A H_i center in Na2HgGeTe2Se2 [C2] was studied in an ML model of the study of a defect (r2SCAN+rVV10, against HSE06's band edges) (remark: further charges may be stable), where its E_form (mid-gap Fermi level, growth conditions favoring the defect) equals 1.23 eV. Within ML-r2SCAN, the (110) facet of MgReGe [P4122] is found to have a γ_surf of 1.40 J/m². Within ML-RPBE, the (110) facet of RhMg [Pm-3m] is found to have a CH3 adsorption energy (RPBE) of 0.60 eV. Ag and Sn on each other's sites in ZnSiAgSn [I4mm] (charge: 0) was studied in ML-r2SCAN, where its formation energy of a close antisite pair equals 0.35 eV. amorphous Ba–Si–Se (46 at.% Ba, 27 at.% Si and 27 at.% Se) was studied in ML-r2SCAN (remark: a learned potential made the glass), where its ε(0) equals 16.4. The (001) facet of ordered Sc3Ga0.5Al1.5 [P21/m] was studied in ML-r2SCAN, where its γ_surf equals 1.41 J/m². Within ML-r2SCAN+rVV10 with HSE06 band edges, the MoSe2(0001)/ZrSe2(0001) interface is found to have a valence band lineup (MoSe2 measured from ZrSe2) of 0.37 eV. ZnC3 [C2/m] was studied in ML-r2SCAN, where its predicted energy gap equals 0.00 eV. the BaZrxTi1−xO3 (x = 0.75)–BaZrxTi1−xO3 (x = 0.25) heterointerface on KTaO3(001) was studied in an ML model of a dielectric-dependent hybrid with spin–orbit coupling (remark: this method failed a lab check), where its valence band lineup (BaZr0.75Ti0.25O3 measured from BaZr0.25Ti0.75O3) equals -0.23 eV. The (201) surface of Bi4TeS5 [C2/m] (from the bulk band edges) was studied in ML-HSE06, where its ionisation energy equals 5.76 eV. The (10-11) facet of ordered W1.5Mo1.5Al [R32] was studied in ML-r2SCAN, where its work function equals 4.28 eV. Within ML-r2SCAN, Nb3Bi2Pt10 [P-3m1] is found to have an electron-phonon resistivity at 300 K of 57 micro-ohm cm. Within ML-r2SCAN+rVV10, H12PdC6BrN4Cl [P-1] is found to have an effective mass (holes) of 9.0 m_e. Pb3O2S [R3m] was studied in ML-r2SCAN+rVV10, where its me* equals 0.37 m_e. Within ML-r2SCAN, Fe and Si on each other's sites in Sc6Fe3Si2O18 [Fddd] (charge: 0) is found to have a formation energy of a close antisite pair of 1.26 eV. the Cd–In2AsP(110) interface was studied in ML-r2SCAN, where its interfacial energy γ equals 0.49 J/m².